Estimates for ideal, clean interfaces

monoclinic TaTe2(20-1)/cubic Cu3Au(100) / ML-estimated r²SCAN+rVV10 / work of separation 1.43 J/m²
tetragonal NbRu(110)/hexagonal MoTe2(0001) / ML-estimated r²SCAN+rVV10 (remark: this method failed a lab check: work of separation) / work of separation 1.53 J/m²
In(101) on Cu2O(111) (cuprite structure) / ML-estimated r²SCAN+rVV10 (remark: this method failed a lab check: a work of adhesion's change between two substrates) / work of separation 1.32 J/m²
cubic Co2MnSi(111)/rhombohedral TlErS2(0001) / ML-estimated r²SCAN+rVV10 (remark: this method failed a lab check: work of separation) / work of separation 1.13 J/m²
D019 Ti3Al(0001)/cubic NdB6(111) / ML-estimated r²SCAN+rVV10 / work of separation 3.76 J/m²
orthorhombic NbB(111)/hexagonal Mg(10-11) / ML-estimated r²SCAN+rVV10 / work of separation 2.52 J/m²
tetragonal Bi2OS2(001)/tetragonal SrTiN2(001) / ML-estimated r²SCAN+rVV10 / work of separation 0.87 J/m²
cubic ZrB12(111)/cubic Rb2S(111) / ML-estimated r²SCAN+rVV10 (remark: this method failed a lab check: work of separation) / work of separation 0.63 J/m²
cubic RuAl(111)/trigonal SiTe2(0001) / ML-estimated r²SCAN+rVV10 / work of separation 2.87 J/m²
P4/nmm BiOF(001) on Pnma MoO3(100) / ML-estimated r²SCAN+rVV10 / work of separation 0.28 J/m²
CsCl-type TiTc(111)/rhombohedral Ga2O3(0001) / ML-estimated r²SCAN+rVV10 (remark: this method failed a lab check: work of separation) / work of separation 2.86 J/m²
hexagonal Co(0001)/orthorhombic Cu2SnTe3(121) / ML-estimated r²SCAN+rVV10 / work of separation 1.85 J/m²
tetragonal BaNb4O6(100)/cubic VFeSb(100) / ML-estimated r²SCAN+rVV10 (remark: this method failed a lab check: work of separation) / work of separation 2.76 J/m²
α-Ti3AlC2(0001)/cubic InSb(111)B / ML-estimated r²SCAN+rVV10 (remark: this method failed a lab check: work of separation) / work of separation 3.18 J/m²
hexagonal Be(10-11)/tetragonal Nb3Si2(100) / ML-estimated r²SCAN+rVV10 / work of separation 3.51 J/m²
hexagonal Ru(10-11)/tetragonal CaMoO4(001) / ML-estimated r²SCAN+rVV10 (remark: this method failed a lab check: work of separation) / work of separation 1.51 J/m²